Surrogate-model predictions

[ML-HSE06] diamond cubic Si, Pd_Si substitutional defect next to the Sn-on-Si substitution (remark: shallow levels aren't counted): transition level above valence band (+1/0) = 0.36 eV
[ML-estimated HSE06] β-Ga2O3 (C2/m), Fe at a site normally held by Ga and Si at a site normally held by Ga side by side (remark: shallow levels aren't counted): E(+1/0) − E_VBM = 3.34 eV
[estimated r2SCAN] monoclinic HfO2, interstitially diffusing B [+1]: long-range migration barrier = 1.24 eV
[ML-estimated HSE06] Al2O3 (R-3c), interstitial Sn diffusion, corundum, charge +2: hopping barrier for long-range diffusion = 2.6 eV
[estimated HSE06] monoclinic ZrO2, complex of substitutional germanium on the zirconium sublattice and a nickel interstitial (remark: shallow levels aren't counted): +2/+1 ionization level above the VBM = 2.18 eV
[ML-predicted HSE06] hexagonal La2O3, C_La-Fe_La complex (remark: shallow levels aren't counted): transition level above valence band (+1/0) = 2.62 eV
[ML-estimated HSE06] β-SiC, S_C-Zn_Si complex: complex binding energy for total charge 0 = 2.67 eV
[estimated HSE06] beta-Si3N4 (P63/m), complex of one S atom in place of a host N atom and a single C atom replacing Si at nearest-neighbour separation: binding energy of the 0 complex = 3.02 eV